Estimates, from a fitted model

Columns: ML-estimated bandgap [electron-volts]; ML-estimated volume per atom [Å³]; ML-estimated Debye characteristic temperature [kelvin]
In₂GePbSe₆: 1.64 27 173
Rb₇Pb₂O₆: 2.31 25 165
Rb₂Ce(AsO₄)₂: 2.71 17.3 291
CsZr₀.₁₈W₁.₈₂O₆: 3.37 15.9 283
Cs0.92Rb0.08Lu7Se11: 1.73 28 192
K₃.₄₉Ba₆Ga₃.₅₁S₁₆: 3.16 27 226
CsK₄V₃Se₁₀: 1.25 30 148
YTlS₂: 2.08 26 228
Cu2Sn3S3: 1.11 21 256
cubic GaTe₄Mo₄S₀.₁₆Se₃.₈₄ [F4̄3m, No. 216]: 0.34 23 232
RbTl2As3Se6: 1.54 29 145
Rb0.25Cs0.75Tl0.9Cl3 [Fm-3m]: 2.53 33 132
Mn(NTiO)₂: 1.39 10.9 586
MgAl0.02Ga1.98Te4: 1.79 31 195
BaPd(ClO₃)₄: 2.71 16.0 210
Zr₀.₉₇Ti₀.₀₃Se₂: 1.00 25 218
La0.9Ce0.1P3O9: 7.69 13.8 410
La₅Cu₄.₂Rb₁.₈O₄S₇: 2.40 19.7 289
In₁.₉Cu₀.₂₃Se₂.₇₇: 1.24 28 186
K₂Ga₂GeO₆: 4.65 15.0 372
Rb₃WClO₄: 5.07 23 183
SnTe1.65O0.35: 0.46 30 152
CdCu₂Sn₀.₉₉Si₀.₀₁Se₄: 0.96 24 221
Zn0.4Cd0.6Rh2O4: 1.93 11.6 373
BaBeSnSe₄: 2.19 28 202
Ni(AsF6)2: 5.80 12.9 260
Zn0.986Te0.7475Ni0.0076Sb0.259: 1.50 28 233
Zn2MoTiO7: 3.28 13.4 378
Tl0.9In0.92Sn0.08Se2: 1.59 28 150
HgZnGeS4: 2.59 22 242
GaSe0.51Te0.49: 1.68 27 193
tetragonal Nd₀.₉ZnBi₀.₁AsO [P4/nmm, No. 129]: 1.58 18.3 295